Within ML-r2SCAN with HSE06 band edges, a native O interstitial in Be3O(SO4)2 (#11) (in the growth environment that most promotes this defect) (remark: further charges may be stable) is found to have a defect formation energy at mid-gap of 3.0 eV.

Within ML-r2SCAN with HSE06 band edges, N on Te's site in AgTe2F9 (P-1) (in the growth that favours it most) (remark: further charges may be stable) is found to have a defect formation energy at mid-gap of 2.5 eV.

Within an ML model of the study of a defect (r2SCAN, against HSE06's band edges), S on O's site in Y2GeO5 (C2/c) (remark: further charges may be stable) is found to have a defect formation energy for a midgap Fermi level, minimized over the allowed atomic chemical potentials of 1.5 eV.

Within ML-r2SCAN with HSE06 band edges, interstitial H in Ni3K2O4 (Pnnm) (in the growth that favours it most) (remark: further charges may be stable) is found to have a defect formation energy at mid-gap of 1.4 eV.

Within ML-r2SCAN with HSE06 band edges, interstitial Pd in Ba4Hf3O10 (I4/mmm) (in the growth that favours it most) (remark: further charges may be stable) is found to have a defect formation energy at mid-gap of 3.9 eV.

A Sc-on-Be antisite defect in potassium beryllium scandium sulfide (KBeScS3) (#63) (in the growth environment that most promotes this defect) was studied in ML-r2SCAN+rVV10 with HSE06 band edges (remark: further charges may be stable), where its defect formation energy at mid-gap equals 0.7 eV.

Bi at the Te position in TeO2 (#92) (in the growth environment that most promotes this defect) was studied in ML-r2SCAN with HSE06 band edges (remark: further charges may be stable), where its defect formation energy at mid-gap equals 0.4 eV.

Sn at the In position in ordered CuInTe1.5S0.5 (#5) (in the growth environment that most promotes this defect) was studied in ML-r2SCAN+rVV10 with HSE06 band edges (remark: further charges may be stable), where its defect formation energy at mid-gap equals 0.6 eV.

Ge at the Sb position in Ba2BiSbO6 (#12) (in the growth environment that most promotes this defect) was studied in ML-r2SCAN with HSE06 band edges (remark: further charges may be stable), where its defect formation energy at mid-gap equals 0.9 eV.

Hg on Ba's site in BaSrZn2Hg2P4 (C2/c) (in the growth that favours it most) was studied in ML-r2SCAN+rVV10 with HSE06 band edges (remark: further charges may be stable), where its defect formation energy at mid-gap equals 1.0 eV.

Sn at the As position in WAs2Te2 (#156) (in the growth environment that most promotes this defect) was studied in ML-r2SCAN with HSE06 band edges (remark: further charges may be stable), where its defect formation energy at mid-gap equals 0.6 eV.

F at the S position in LaInGeS4 (#4) (in the growth environment that most promotes this defect) was studied in ML-r2SCAN+rVV10 with HSE06 band edges (remark: further charges may be stable), where its defect formation energy at mid-gap equals 1.1 eV.